Estimates, from a fitted model

Table. ML-estimated energy gap [electron volts].
H4 Hg1 Na2 O2 Se2 2.4
Cs6Sn5Br17Cl9 3.2
SnClBr 3.5
Sb2Te2.3Se0.7 (#166) 0.32
NaFeAs2O7 2.4
Pb2.94Sn0.06O4 2.2
CuIn0.37Al0.63S2 2.5
KHf2BiO6 (P4mm) 3.5
EuNa0.5Ag0.5PSe4 1.8
Ag9 Ge2 S17 Si2 Tm3 2.3
Ga4 Ge1 S7 3.2
Cd1 Ge1 N2 2.2
ZrS1.95O0.05 (P-3m1) 1.8
KCe0.94Nd0.06S3 2.2
O1 Si1 Te1 2.9
Sb2Se2Br4O19 3.6
Co1 P2 S7 Sr1 2.2
In8S3.46Te11.54 1.2
Be1 In2 S4 2.8
In0.9Al0.2As0.1P0.8 1.5
Rb3.01Sb0.89As0.12Se3.73Te0.25 1.8
Ge1 Ir2 O10 Sr4 0.68
F2 Sr2 Te1 3.5
Pb0.8Zn0.2O 2.5